Estimates, from a fitted model

For each compound: ML-estimated band gap energy [electronvolts]; ML-estimated indentation hardness [GPa]; ML-estimated Debye temperature [kelvins]; ML-estimated thermal conductivity [W/(cm K)]; ML-estimated atomic volume [Å³]
Yb2Co2S5 1.13 3.69 280 0.025 18.6
RbScSe2 2.40 1.88 251 0.020 27
LaTeF 1.76 3.38 265 0.025 24
AgAs0.93Sb0.07S2 2.04 0.87 186 0.0043 21
Mo0.93W0.07S2 1.91 5.8 304 0.75 17.7
K2Te2PbO8 2.95 3.63 348 0.017 14.8
Mo0.96Hf0.04Se2 (No. 160) 1.48 3.64 258 0.21 20
Zr0.25Te1.75Pb3Br2O6 3.01 1.42 181 0.0063 19.9
Sr2Ti4O9F2 3.11 6.4 488 0.022 12.3
LaI2.97F0.03 3.35 0.85 141 0.0069 39
MnCd4S5 2.64 1.41 214 0.039 24
LiScSe2O6 5.52 3.38 351 0.021 13.8
HgH10B4S2 4.37 1.39 210 0.020 11.8
La2Te0.95Se0.05O6 4.21 5.0 372 0.029 14.8
KHgSbO3 2.78 2.05 190 0.011 18.8
AlYb3Ir3O12 0.94 11.4 376 0.036 11.5
Zn0.75Mn0.25Te 2.21 1.34 207 0.040 29
Ba3Gd2As4S16 2.57 1.97 223 0.009 26
CoCr0.25Sn0.75P2S7 1.67 2.25 246 0.019 21
BiOBr0.9I0.1 2.29 1.29 163 0.009 21
Rb2YbNaCl6 3.85 1.10 197 0.011 29
K7Bi3As10S23 1.73 0.66 198 0.0074 26
Ta2NbSn3S11 (No. 9) 1.11 1.93 238 0.010 22
BaGe2O5 (barium digermanate) 4.45 6.7 394 0.029 14.1